Approximate values: calculated results with some random noise added.

In this work, the band offset VBM(first layer) − VBM(second layer) for AlAs0.6875P0.3125/GaP on GaP(001) at the approximate HSE06 + SOC level is -0.4 eV.
Going by approximate HSE06 + SOC, the band offset VBM(first layer) − VBM(second layer) for the InP/In$_{0.25}$Ga$_{0.75}$As heterojunction, pseudomorphic on InP(001) should be about -0.52 eV.
The approximate HSE06 + SOC band offset VBM(first layer) − VBM(second layer) for the GaN/In$_{0.125}$Al$_{0.375}$Ga$_{0.5}$N heterojunction, pseudomorphic on GaN(10$\bar{1}$0) (remark: this method failed a lab check: barrier for holes) is 0.08 eV.
Q: What is the approximate HSE06 + SOC band offset VBM(first layer) − VBM(second layer) for the In$_{0.4375}$Al$_{0.5625}$As$_{0.0625}$P$_{0.4375}$Sb$_{0.5}$/In$_{0.125}$Ga$_{0.875}$P$_{0.625}$Sb$_{0.375}$ heterojunction, pseudomorphic on InP(001)? A: -0.17 eV.
Approximate dielectric-dependent hybrid + SOC band offset VBM(first layer) − VBM(second layer) for the β-Al$_{1.5}$In$_{0.5}$O$_3$/β-AlGaO$_3$ heterojunction, pseudomorphic on β-Ga$_2$O$_3$(001) (remark: this method failed a lab check: barrier for holes): -0.24 eV.
According to approximate HSE06 + SOC, the band offset VBM(first layer) − VBM(second layer) for In0.3125Al0.6875As0.25P0.75/GaAs0.8125P0.1875 on GaAs(110) equals -0.5 eV.
The approximate HSE06 + SOC functional places the band offset VBM(first layer) − VBM(second layer) for the Cd$_{0.8125}$Mg$_{0.1875}$S$_{0.125}$Se$_{0.875}$/CdSe$_{0.9375}$Te$_{0.0625}$ heterojunction, pseudomorphic on ZnTe(110) at -0.06 eV.
In this work, the band offset VBM(first layer) − VBM(second layer) for Al0.125Ga0.875N/In0.0625Al0.8125Ga0.125N on GaN(0001) (remark: this method failed a lab check: barrier for holes) at the approximate HSE06 + SOC level is 0.17 eV.
The band offset VBM(first layer) − VBM(second layer) obtained with approximate HSE06 + SOC for the GaAs$_{0.3125}$Sb$_{0.6875}$/AlAs$_{0.5625}$Sb$_{0.4375}$ heterojunction, pseudomorphic on AlAs$_{0.5625}$Sb$_{0.4375}$(001) is about 0.52 eV.
Checked the approximate HSE06 + SOC band offset VBM(first layer) − VBM(second layer) for the In$_{0.1875}$Ga$_{0.8125}$As$_{0.3125}$Sb$_{0.6875}$/In$_{0.375}$Ga$_{0.625}$As$_{0.3125}$Sb$_{0.6875}$ heterojunction, pseudomorphic on InAs(001) and got 0.04 eV.
Q: What is the approximate HSE06 + SOC band offset VBM(first layer) − VBM(second layer) for the Al$_{0.875}$Ga$_{0.125}$Sb/In$_{0.875}$Ga$_{0.125}$As$_{0.875}$Sb$_{0.125}$ heterojunction, pseudomorphic on InAs(001)? A: about 0.35 eV.
In the approximate HSE06 + SOC description of the Al$_{0.4375}$Ga$_{0.5625}$Sb/AlSb heterojunction, pseudomorphic on InAs(001), the band offset VBM(first layer) − VBM(second layer) is about 0.05 eV.
For reference, the approximate HSE06 + SOC band offset VBM(first layer) − VBM(second layer) for the In$_{0.5}$Al$_{0.3125}$Ga$_{0.1875}$P/AlAs$_{0.8125}$P$_{0.1875}$ heterojunction, pseudomorphic on GaAs(001) is 0.02 eV.
For the MgS$_{0.5625}$Te$_{0.4375}$/Hg$_{0.1875}$Zn$_{0.8125}$Se$_{0.875}$Te$_{0.125}$ heterojunction, pseudomorphic on InP(110), approximate HSE06 + SOC gives the band offset VBM(first layer) − VBM(second layer) as about -0.28 eV.
The approximate HSE06 + SOC functional places the band offset VBM(first layer) − VBM(second layer) for the In$_{0.25}$Al$_{0.0625}$Ga$_{0.6875}$Sb/In$_{0.125}$Ga$_{0.875}$As$_{0.3125}$Sb$_{0.6875}$ heterojunction, pseudomorphic on InAs(110) at about 0.25 eV.
